Surrogate-model predictions

corundum Al2O3 (R-3c), Va_Al-mediated W_Al diffusion, q=-3
functional: ML-estimated DFT (r2SCAN)
migration barrier: 2.86 eV

diamond-cubic C (Fd-3m), Al interstitial migration, q=0
functional: ML-DFT (r2SCAN)
migration barrier: 1.53 eV